Provenance: each value below was estimated by a machine-learned model emulating the named method, and none was calculated or measured. Some random noise has been added.

If you need the association energy (isolated defects minus complex) for neutral defects for a complex of ruthenium at an interstitial site and boron at an interstitial site in 3C-gallium phosphide, ML-predicted hybrid DFT (HSE06) gives 2.43 eV.
The ML-predicted r2SCAN+rVV10 value of the relaxed separation energy per unit area for the Bi(0001)/V-terminated 211 MAX-type V2AlC(0001) boundary decorated with Cr at an areal density of 12.2 nm^-2 (remark: this method has passed no lab check, and failed one on pairs that react) is about 2.6 J/m^2.
ML-predicted hybrid DFT (HSE06) | an extra vanadium atom between lattice sites added to a vacancy whose nearest neighbours include three S in diamond-cubic germanium (remark: all defects neutral) | binding energy of the added interstitial | 2.8 eV
Estimated association energy for neutral defects (energy cost of separating the pair) for a sodium–rhenium defect pair (NaSi–ReSi) in zinc-blende GeSi (ordered alloy phase) (ML-predicted hybrid DFT (HSE06)): 0.80 eV.
Next is Pd on Si's site next to interstitial Au in zinc-blende SiGe (F-43m, an ordered alloy), where ML-predicted hybrid DFT (HSE06) puts the binding energy Eb (neutral pair from neutral constituents, positive if bound) at about 1.2 eV.
Here the segregation energy (negative when the best interface site is more stable than a site inside the semiconductor) for Mg on the Si sublattice at the Y5Ge3/Si(001) interface (remark: an idealized interface) is given by ML-predicted DFT (r2SCAN) as about -3.2 eV.
ML-predicted DFT (r2SCAN) segregation energy for Ga substituting for Si at the buried interface of LaGe-covered Si(001) (remark: an idealized interface): -0.9 eV.
What does ML-predicted hybrid DFT (HSE06) give for the association energy (positive if bound) for neutral pair from neutral constituents of W at an interstitial site neighboring C at an interstitial site in α-tin(II) oxide? 0.6 eV.
If you need the relaxed interfacial work of separation for the interface between Cu3Au(111) and Al-terminated 211 MAX-type Ti2AlN(0001) containing N at a coverage of 0.62 ML (remark: this method has passed no lab check, and failed one on pairs that react), ML-predicted r2SCAN+rVV10 gives 1.05 J/m^2.
Method: ML-predicted DFT (r2SCAN); property: interface segregation energy (lowest-energy interface site minus semiconductor bulk site); structure: Sr5Ge3 on SiGe(001) with an interstitial F atom at the interface (remark: an idealized interface); value: -3.0 eV.
For the work of separation (relaxed, with the impurity staying on whichever surface gives the lower energy) of the Al3Sc(111)/rhombohedral oxyfluoride-type YOF(0001) interface with 6.9 atoms/nm² of H (remark: not checked against measurements), ML-predicted DFT (r2SCAN) yields 0.1 J/m^2.
Q: What is the ML-predicted hybrid DFT (HSE06) binding energy of the complex (neutral defects, positive = bound) for Mo on Ga's site next to Ti on Ga's site in β-Ga2O3 (C2/m)? A: 0.1 eV.
